ML-r²SCAN predicts that Ru2BaBP (I4mm, #107) has a reflectance (550 nm) of 38.0 %.